| crystal | space group | system | theory | remark | result |
|---|---|---|---|---|---|
| Co(0001) on Si2N2O(010) (sinoite type) | - | - | ML-r2SCAN+rVV10 | this method failed a lab check | work of separation 2.33 J/m² |
| Y2Ag7O2IF7Cl | I4mm | - | ML-DFT (r2SCAN) | - | bulk modulus 72 GPa |
| Mo3Re2C4 | R3m | - | ML-DFT (r2SCAN) | - | shear modulus 239 GPa |
| Ba2CaAl2As4 | C2/m | Al on the Ca site | ML-hybrid DFT (HSE06) | further charges may be stable | transition level above valence band (+1/0) 0.81 eV |
| Pb2Fe2O5 | Pbcn | - | ML-DFT (r2SCAN) | - | mean electron effective mass 3.9 electron masses |
| Ga2Si | P2/c | (21-1)-oriented surface | ML-DFT (r2SCAN) | - | surface energy 0.64 J/m² |
| Ni3Se2(01-12)/CdBr2(0001) [4H polytype] | - | - | ML-r2SCAN+rVV10 with HSE06 band edges | this method failed a lab check | electron barrier 0.70 eV |
| monolayer ZrS2 on Ag(111) | - | - | ML-r2SCAN+rVV10 with HSE06 band edges | this method failed a lab check | electron barrier 0.29 eV |
| BAl4Sb5 | Imm2 | - | ML-r2SCAN+rVV10 | - | hole mass 0.36 m_e |
| (CH6P3)(P3O4) | P-1 | - | ML-r2SCAN+rVV10 | - | bulk modulus 14.0 GPa |
| melt-quenched amorphous Pt76Co11B13 (at.%) | - | - | ML-DFT (r2SCAN) | a learned potential made the glass; the modulus is about 15% above a fully relaxed glass's | Young's modulus 111 GPa |
| glassy Te20S80 (at.%) | - | - | ML-r2SCAN+rVV10 | a learned potential made the glass | Young's modulus 12.1 GPa |
| interface of In0.5Ga0.5As0.9375Sb0.0625 with InxGa1−xP (x = 0.9375), pseudomorphic on In0.6875Al0.3125P(001) | - | - | ML-HSE06 + spin-orbit coupling | this method failed a lab check | electron barrier from the first layer into the second 0.26 eV |
| SrBiMnSbO6 | Pc | (010)-oriented surface, from the bulk band edges | ML-DFT (r2SCAN) | - | ionization potential 5.22 eV |
| melt-quenched amorphous Fe48Co25Ga8B19 (at.%) | - | - | ML-DFT (r2SCAN) | a learned potential made the glass; the modulus is about 15% above a fully relaxed glass's | Young's modulus 164 GPa |
| crystalline AgCd/a-SiO2 | - | - | ML-DFT (r2SCAN) | a learned potential made the glass; this method failed a lab check | effective work function 4.06 eV |
| GaN covered by a-Zn0.8Si0.2O1.2 | - | - | ML-r2SCAN with hybrid band edges | a learned potential made the glass; this method failed a lab check | electron barrier 0.43 eV |
| Cd2GeSiAs4 | I-4 | - | ML-r2SCAN+rVV10, without spin-orbit coupling, averaged at 300 K, over all directions | - | mean hole mass 0.32 mₑ |
| potassium in tungsten at 650 K | - | - | ML-DFT (r2SCAN) | - | free energy of segregation to grain boundaries -2.71 eV |
| Pr2MgNiO6 | P31c | - | ML-DFT (r2SCAN) | - | bulk modulus 167 GPa |
| Cd4SnAs11 | Cmmm | - | ML-hybrid DFT (HSE06) | - | estimated band gap 0.00 eV |
| glassy (SiO2)0.494(SrO)0.272(La2O3)0.117(Al2O3)0.117 | - | - | ML-r2SCAN+rVV10 | a learned potential made the glass | formation energy -3.31 eV/atom |
| MoIr3 on BeTe(110) | - | - | ML-r2SCAN with HSE06 band edges | this method failed a lab check | electron barrier 1.70 eV |
| Sb4Te3As2S | C2/m | - | ML-DFT (r2SCAN) | - | estimated band gap 0.09 eV |